These calculated values have been blurred a little, so none is exact.

At the approximate DFT-HSE06 level, the transition level below conduction band (+2/+1) for a nitrogen–nitrogen defect pair (NO–NO) in monoclinic hafnium zirconate (No. 7, alloy in an ordered configuration) is about 3.6 eV.
The entry for a vacancy–aluminum defect pair (VN–AlSi) in beta-trisilicon tetranitride (remark: at or just beyond a band edge in HSE06) records the approximate DFT-HSE06 transition level below conduction band (-2/-3) as about -0.90 eV.
The approximate DFT-HSE06 prediction for the transition level below conduction band (0/-1) of Cd on Ga's site next to Mg on Ga's site in zinc-blende GaP (F-43m) is about 1.63 eV.
Applied to a tellurium–selenium defect pair (TeAs–SeAs) in zinc-blende gallium(III) arsenide (No. 216) (remark: the host may rearrange around Se_As–Te_As(0); at or just beyond a band edge in HSE06), approximate DFT-HSE06 gives the transition level below conduction band (+2/0) as about 0.4 eV.
The transition level below conduction band (+2/+1) obtained with approximate DFT-HSE06 for a vacancy–fluorine defect pair (VHf–FO) in baddeleyite-type hafnium dioxide (remark: the host may rearrange around F_O–v_Hf(+2); a lower state of F_O–v_Hf(+2) may be missing; the host may rearrange around F_O–v_Hf(+1)) is about 5.1 eV.
The approximate DFT-HSE06 prediction for the transition level below conduction band (-1/-3) of an oxygen–hydrogen defect pair (O_i–H_i) in monoclinic hafnium zirconate (No. 7, alloy in an ordered configuration) is about 1.8 eV.
Approximate DFT-HSE06 predicts the transition level below conduction band (+1/0) for a vacancy–hafnium defect pair (VAl–HfAl) in sapphire (aluminium oxide) to be 6.87 eV.
This section concerns a hydrogen–palladium defect pair (H_i–Pd_Si) in elemental silicon-I, whose transition level below conduction band (+1/0) in approximate DFT-HSE06 is about 0.9 eV.
For a titanium–calcium defect pair (TiHf–CaHf) in m-hafnium dioxide (remark: the host may rearrange around Ca_Hf–Ti_Hf(+1); the host may rearrange around Ca_Hf–Ti_Hf(0)), we find the approximate DFT-HSE06 transition level below conduction band (+1/0) to be 4.87 eV.
